Surrogate-model predictions

Task: estimate the ML-estimated r²SCAN+rVV10 result for Ti(0001) on WO2(100) (tugarinovite structure) (remark: this method has passed no lab check, and failed one on pairs that react).
Answer: work of separation 3.79 J m-2

Task: estimate the ML-estimated r²SCAN+rVV10 result for orthorhombic TiGe2(010) deposited on CsCl-type LiTl(111).
Answer: work of separation 1.61 J m-2

Q: What does ML-estimated r²SCAN+rVV10 give for Ir(111)/Sr-terminated orthorhombic perovskite-structured SrZrO3(101) (remark: this method failed a lab check: a work of adhesion's change between two substrates)?
A: The work of separation is 1.08 J m-2.

Q: What does ML-estimated r²SCAN+rVV10 give for I4/mmm In(110) on I-42d CaGeN2(110) (remark: this method failed a lab check: work of separation)?
A: The work of separation is 0.97 J m-2.

Task: estimate the ML-estimated r²SCAN+rVV10 result for P-3m1 MgAl2C2(0001) on R-3 La4Ti3O12(0001).
Answer: work of separation 1.68 J m-2

Q: What does ML-estimated r²SCAN+rVV10 give for hexagonal YGa2(10-11) deposited on hcp Er(0001)?
A: The work of separation is 2.52 J m-2.

Q: What does ML-estimated r²SCAN+rVV10 give for tetragonal AlInAs2(100) [zincblende (110)] deposited on orthorhombic Rh2S3(010)?
A: The work of separation is 1.63 J m-2.

Q: What does ML-estimated r²SCAN+rVV10 give for cubic ErSb(100) deposited on trigonal Hf2N2S(0001) (remark: this method failed a lab check: work of separation)?
A: The work of separation is 0.96 J m-2.

Q: What does ML-estimated r²SCAN+rVV10 give for orthorhombic HfSi2(021) deposited on hexagonal MnSb(10-10)?
A: The work of separation is 1.72 J m-2.

Task: estimate the ML-estimated r²SCAN+rVV10 result for orthorhombic PtF4(010) deposited on cubic Rb2O(110).
Answer: work of separation 2.44 J m-2

Task: estimate the ML-estimated r²SCAN+rVV10 result for P63/mmc Nb2AlC(0001) on Pnma ZrGe(001).
Answer: work of separation 3.91 J m-2

Task: estimate the ML-estimated r²SCAN+rVV10 result for I41/a SrWO4(101) on R-3m GaGeTe(0001).
Answer: work of separation 0.3 J m-2

Task: estimate the ML-estimated r²SCAN+rVV10 result for Pu2C3-type Y2C3(100) deposited on cubic TaC(100).
Answer: work of separation 1.74 J m-2

Task: estimate the ML-estimated r²SCAN+rVV10 result for trigonal IrGe4(0001) deposited on C15 YRh2(110).
Answer: work of separation 3.54 J m-2

Q: What does ML-estimated r²SCAN+rVV10 give for P63/mcm Nb5N6(10-10) on P4/nmm ZrS(001)?
A: The work of separation is 2.01 J m-2.

Q: What does ML-estimated r²SCAN+rVV10 give for Y(0001)/Ti-terminated tetragonal perovskite-structured PbTiO3(100) (remark: this method failed a lab check: a work of adhesion's change between two substrates)?
A: The work of separation is 2.92 J m-2.

Q: What does ML-estimated r²SCAN+rVV10 give for hexagonal TaSi2(10-10) deposited on chalcopyrite AgAlTe2(101) (remark: this method failed a lab check: work of separation)?
A: The work of separation is 1.37 J m-2.

Q: What does ML-estimated r²SCAN+rVV10 give for rhombohedral RbHoO2(10-14) deposited on orthorhombic Cd2GeAs4(001)?
A: The work of separation is 0.62 J m-2.

Task: estimate the ML-estimated r²SCAN+rVV10 result for hexagonal Ru(10-11) deposited on cubic Na2Se(110) (remark: this method failed a lab check: work of separation).
Answer: work of separation 1.37 J m-2

Q: What does ML-estimated r²SCAN+rVV10 give for monoclinic In2Ge2O7(110) deposited on monoclinic YTaO4(010)?
A: The work of separation is 2.29 J m-2.

Q: What does ML-estimated r²SCAN+rVV10 give for cubic Ir3Ge7(100) deposited on cubic CaSe(100) (remark: this method failed a lab check: work of separation)?
A: The work of separation is 0.99 J m-2.

Task: estimate the ML-estimated r²SCAN+rVV10 result for cubic Mo3Ge(100) deposited on tetragonal YB4(001).
Answer: work of separation 4.47 J m-2

Q: What does ML-estimated r²SCAN+rVV10 give for MAX-phase V2GaC(0001) deposited on cubic V3Sn(100)?
A: The work of separation is 4.64 J m-2.

Q: What does ML-estimated r²SCAN+rVV10 give for Pm-3m CoAl(100) on I41md NbAs(103)?
A: The work of separation is 4.18 J m-2.

Q: What does ML-estimated r²SCAN+rVV10 give for monoclinic MoO2(100) deposited on hexagonal Ta2AlC(0001)?
A: The work of separation is 3.27 J m-2.

Task: estimate the ML-estimated r²SCAN+rVV10 result for TiO2(101) [I41/amd] deposited on trigonal HfS2(0001).
Answer: work of separation 0.27 J m-2

Task: estimate the ML-estimated r²SCAN+rVV10 result for Fe(110)/ilmenite-structured ZnTiO3(10−14) (remark: this method failed a lab check: a work of adhesion's change between two substrates).
Answer: work of separation 1.82 J m-2

Task: estimate the ML-estimated r²SCAN+rVV10 result for hexagonal NiSb(10-10) deposited on tetragonal MnIr(110).
Answer: work of separation 2.57 J m-2

Task: estimate the ML-estimated r²SCAN+rVV10 result for hexagonal ScTe(10-11) deposited on WC-type ZrTe(10-10).
Answer: work of separation 0.75 J m-2

Task: estimate the ML-estimated r²SCAN+rVV10 result for spinel MgSc2S4(110) deposited on orthorhombic Gd3NbO7(100).
Answer: work of separation 1.76 J m-2

Q: What does ML-estimated r²SCAN+rVV10 give for L12 Ni3Si(110) deposited on NaTl-type LiGa(111)?
A: The work of separation is 2.75 J m-2.

Q: What does ML-estimated r²SCAN+rVV10 give for bcc W(111) deposited on A15 Nb3Au(111)?
A: The work of separation is 6.27 J m-2.